Co7Fe7Si3Ge3 (space group Im-3, cubic), (1 1 0)-oriented surface by ML-r2SCAN+rVV10 => vacuum work function 4.70 eV
glassy Mg0.46Al0.34Ta0.2O1.47 by an ML model of a learned potential => mass density ρ_m 4.51 g/cm^3
Sr2ScHfO6 (space group C2/m), (010) surface by ML-RPBE => RPBE adsorption energy of OH 0.59 eV
YBO2Se (space group Cmc2_1, orthorhombic), Ge_B center by ML-HSE (remark: further charges may be stable) => (+/0) CTL above the VBM 1.28 eV
Ga2Te2Se (space group P2/c, monoclinic) by ML-r2SCAN+rVV10 => effective hole mass 0.75 m_e
amorphous Si52La27B21 oxide by ML-r2SCAN+rVV10 (remark: a learned potential made the glass) => material density 3.59 g/cm^3
Nd7CO10 (space group P-1), (10-1) surface, from the bulk band edges by ML-HSE (remark: 4f levels left out) => VBM depth below vacuum 4.94 eV
Al3Rh (space group P6_3/mmc, hexagonal) by ML-r²SCAN => mean linear CTE at 300 K 10.1 10⁻⁶/K
Ni16Ta8S9O27 (space group P-3c1, trigonal) by ML-G0W0 with spin-orbit coupling => predicted energy band gap 1.85 eV
RhTe(10-11)/Ca3PN(100) contact, coincidence cell 4 by ML-r2SCAN+rVV10 with HSE06 band edges (remark: this method failed a lab check) => Schottky barrier height for electrons 1.45 eV
P63/mmc GaS(0001) on F-43m TmNiSb(110) by ML-r2SCAN+rVV10 (remark: this method failed a lab check) => interfacial work of separation 0.55 J/m²
Ti2Ga on diamond(001) by ML-r²SCAN => interfacial energy 2.99 J/m²
MnVCAs (space group P-3m1, trigonal) by ML-r²SCAN => predicted energy band gap 0.00 eV
Pd2Sr2Ge (space group C2/c, monoclinic) by ML-r²SCAN => plasma frequency 2.56 eV
interface of GaAsSb (Sb content 87.5%) with ZnMgSe (Zn content 6.25%), pseudomorphic on InP(110) by ML-HSE06 with spin–orbit coupling (remark: this method failed a lab check) => valence band lineup (GaAs0.125Sb0.875 measured from Zn0.0625Mg0.9375Se) 2.54 eV
amorphous SiO2/HfO2 with a mixed-oxide dipole layer (50% Na, 50% Pr) by ML-r²SCAN (remark: a learned potential made the glass; this method failed a lab check; the HfO2 is largely crystalline) => V_th shift -1.168 V
InNbFe2 (space group Pca2_1, orthorhombic) by ML-r²SCAN => plasma frequency 1.99 eV
SnSr on an Al2O3 substrate by ML-r²SCAN (remark: a learned potential made the glass) => work of separation W_sep without relaxation 1.63 J/m²
Bi2SiO5 (space group Cmc2_1, orthorhombic), (3 1 0)-oriented surface, from the bulk band edges by ML-HSE => VBM depth below vacuum 7.27 eV
La3Zn2In4Sb3Au6 (space group Pmmn) by ML-r²SCAN => modulus of rigidity (G) 29.3 GPa
Ba3Ta3Ti4As3O14 (space group I-43m) by ML-r2SCAN and r2SCAN+rVV10 => ε_s 30.5
Cmc21 BaMgF4(010) on Pbam Ca2SnO4(010) by ML-r2SCAN+rVV10 with HSE06 band edges => valence band lineup (BaMgF4 measured from Ca2SnO4) -3.14 eV
Zr3Ir on Si(111) by ML-r2SCAN with HSE06 band edges (remark: this method failed a lab check) => Schottky barrier height for electrons 0.28 eV
Sn2CdRuAs4 (space group I-42m, tetragonal) by ML-G0W0 with spin-orbit coupling => predicted energy band gap 0.17 eV
ordered Mg0.5Hg0.5Te (space group I-42d, tetragonal), La_Hg center, in the growth regime where the defect forms most readily by ML-r2SCAN+rVV10 with HSE06 band edges (remark: further charges may be stable) => formation energy for E_F in the middle of the band gap 1.38 eV
BeLi6Te4 (space group P6_3mc, hexagonal) by ML-r2SCAN, quasi-harmonic to first order => mean linear thermal expansion coefficient at 300 K from r2SCAN 23.2 10⁻⁶/K
film of LiCl(100) on InGaO3(0001), coincidence cell 2 by ML-r2SCAN+rVV10 with HSE06 band edges => valence band lineup (LiCl measured from InGaO3) 0.46 eV
GaNiSrBaO3Se (space group P4/nmm, tetragonal) by ML-HSE06+D3 => formation energy per atom -2.08 eV/atom
OsWRh (space group Imma, orthorhombic), (0 1 1)-oriented surface by ML-r²SCAN => specific surface energy 3.16 J/m²
WTi2MnZn8 (space group R3m), (01-12) surface by ML-r²SCAN => specific surface energy 1.76 J/m²
interface between Pd(111) and Ta2O5(100) by ML-r2SCAN+rVV10 with HSE06 band edges => Schottky barrier height for electrons 1.12 eV
interface between Zn(0001) and corundum-type In2O3(0001) by ML-r2SCAN+rVV10 with HSE06 band edges => Schottky barrier height for electrons -0.38 eV